{"formula": "Cu3MnFe2O8", "sg": "R-3m", "xc": "ML-r2SCAN+U", "G-modulus [GPa]": 62}
{"formula": "Li6Tl4Br5Cl5", "sg": "P321", "xc": "ML-r2SCAN+rVV10", "G-modulus [GPa]": 7.7}
{"formula": "Ca5Ag2Zn", "sg": "I4/mcm, tetragonal", "xc": "ML-r²SCAN", "G-modulus [GPa]": 12.7}
{"formula": "Na2TiV2O6", "sg": "C2/m", "xc": "ML-r2SCAN+U", "G-modulus [GPa]": 65}
{"formula": "Y7C2Bi3", "sg": "Cmmm, orthorhombic", "xc": "ML-r2SCAN+rVV10", "G-modulus [GPa]": 41.3}
{"formula": "Li2Pt3B", "sg": "P4_332, cubic", "xc": "ML-r²SCAN", "G-modulus [GPa]": 46.8}
{"formula": "TiV2W5", "sg": "I4/mmm, tetragonal", "xc": "ML-r²SCAN", "G-modulus [GPa]": 72}
{"formula": "Nb2Co3Ir", "sg": "P6_3/mmc, hexagonal", "xc": "ML-r²SCAN", "G-modulus [GPa]": 81}
{"formula": "Ni3Cu2Al5", "sg": "P4/mmm, tetragonal", "xc": "ML-r²SCAN", "G-modulus [GPa]": 73}
{"formula": "ordered NbAl0.75Ga0.25O4", "sg": "P4_2/ncm, tetragonal", "xc": "ML-r²SCAN", "G-modulus [GPa]": 119}
{"formula": "RbErTe2", "sg": "R-3m, rhombohedral", "xc": "ML-r2SCAN+rVV10", "G-modulus [GPa]": 20.2}
{"formula": "La6InGa2", "sg": "Immm, orthorhombic", "xc": "ML-r²SCAN", "G-modulus [GPa]": 18.5}